Estimates, from a fitted model

# ML-estimated band gap [eV]; ML-estimated bulk modulus [gigapascals]
Cu1.1Zn1.9InS4, 2.04 73
Ca₉Si₃Sn₂Se₁₉, 2.22 39
ordered AsS₁.₅Se₀.₅, 2.03 13
Ba₂NiW₀.₉₆Mo₀.₀₄O₆, 3.06 150
NiWS0.4O3.6, 2.29 150
HgBr0.99I0.01, 2.64 15
TbTiNbIn₂O₉, 3.33 160
Sn3As2S8, 1.89 22
Cu₁.₈Ag₀.₂CdSnSe₄, 0.94 58
MgSiAg₂Se₄, 2.50 52
BiOCl₀.₉I₀.₁, 2.74 51
CsNb₃Se₁.₆Te₀.₄O₁₂, 3.41 62
ScSnSeAs, 0.26 55
EuTl₃Ag₃CO₉, 1.88 100
K₂TcBr₆, 1.93 16
BaI2H12RuCl2O11, 2.35 25